Estimates, from a fitted model

Columns: ML-estimated bandgap [electron-volts]; ML-estimated static dielectric constant ε_s; ML-estimated incompressibility [gigapascals]; ML-estimated formation enthalpy [eV per atom]
Cs4SrSe4N0.97Br0.03O0.5, 1.62 8.7 16.9 -1.16
KAg5Se3, 0.78 15.3 42.2 -0.37
CoCl0.05I1.95O6, 3.66 7.6 29.2 -0.56
Cd0.9991V0.0009Se, 1.76 9.6 53 -0.74
Cr2Cu2O7, 1.05 10.0 65 -1.40
Ge0.2Ti0.8O2, 3.12 42.6 205 -3.00
NaIn0.67Tl0.33S2, 2.65 14.9 33.1 -0.95
Al2Hg0.6Zn0.4S4, 3.22 9.6 55 -1.13
Mg0.52Mn0.48GeN2, 2.81 10.0 160 -0.61
BeAg2Sn0.25Pb0.75S4 (I-4, no. 82), 1.78 12.2 59 -0.46
LaV4S8, 0.18 19.6 93 -1.36
Sr0.6Ca2.4Si2H6O10, 6.67 8.5 73 -2.44
Cs2NdCu3Te4, 1.30 12.5 29.7 -0.92
GeS0.97Se0.03 (Pnma, no. 62), 1.58 20.4 37.4 -0.36
CsTi0.48Mo1.52O6, 3.06 15.5 38.3 -2.31
Cu2ZnSnS0.33Se3.67, 1.04 12.6 63 -0.49
Mg0.93Cd1.622Co0.4In0.048O3, 2.54 13.6 146 -1.84
RbCuAlF6 (Pnma, no. 62), 4.24 5.5 48.3 -3.07
Ba6.93Sn0.07B3O9F5, 4.88 12.7 67 -3.38
VCd2N3, 1.76 16.4 128 -0.28
TiMgIrSn0.2Pb0.8, 0.56 34.3 121 -0.49
AlCd2AgS4, 2.56 8.3 63 -0.82
Tl2Cr2Se7, 0.75 20.4 31.5 -0.45
Cs6Cd3Ag2Ge9Se25, 2.04 9.6 20.6 -0.67
La0.1Ca0.9MnO3, 1.48 35.3 180 -2.62
Cl0.15I0.85, 1.36 4.96 7.2 -0.12
Bi21.6Gd2.4BO39, 3.06 42.4 75 -1.58
Cu3KHf2O6 (C2/c, no. 15), 3.35 10.8 111 -2.33
Y4AlAsS9, 2.26 15.0 66 -1.82
Eu0.6Mn0.4Te (Fm-3m, no. 225), 1.46 13.2 36.6 -1.36
La4Te2SO4, 1.80 21.3 71 -3.02
Mg2Sc0.02Al1.98Se2S3, 3.57 9.3 46.4 -1.47